Estimated by a model fitted to DFT

Compound & Method & Remark & Work of separation (WoS) [J/m2] \\
\hline
hexagonal MoC(10-10) on an orthorhombic Nb$_5$B$_6$(010) substrate & ML-r2SCAN+rVV10 & - & 5.42 \\
orthorhombic perovskite CaMnO$_3$(010) on an α-Li$_3$N(10-10) substrate & ML-r2SCAN+rVV10 & - & 2.88 \\
L12 NbRh$_3$(110) on an orthorhombic Pd$_3$S(001) substrate & ML-r2SCAN+rVV10 & - & 3.84 \\
Pm-3m FeNi3(111) on P63/mmc Ti(0001) & ML-r2SCAN+rVV10 & - & 5.38 \\
tetragonal PdS(101) on a cubic Mg$_2$Ge(110) substrate & ML-r2SCAN+rVV10 & - & 1.68 \\
α-CaF$_2$(110) on a pyrochlore-type La$_2$Zr$_2$O$_7$(110) substrate & ML-r2SCAN+rVV10 & - & 1.06 \\
tetragonal NbPd$_3$(001) on a rhombohedral Ba$_2$NF(10-14) substrate & ML-r2SCAN+rVV10 & this method failed a lab check: work of separation & 2.61 \\
trigonal PtSe$_2$(0001) on a body-centered cubic Ta(100) substrate & ML-r2SCAN+rVV10 & - & 2.98 \\
P63/mmc PtSn(10-10) on I4/mmm TaNi2(001) & ML-r2SCAN+rVV10 & - & 2.95 \\
hexagonal Sm(0001) on a tetragonal Mo$_2$N(001) substrate & ML-r2SCAN+rVV10 & - & 3.28 \\
hexagonal Co(0001) on a hexagonal YSi$_2$(10-11) substrate & ML-r2SCAN+rVV10 & - & 3.28 \\
γ-Ni(111) on a cubic Ni$_3$Ge(111) substrate & ML-r2SCAN+rVV10 & - & 4.53 \\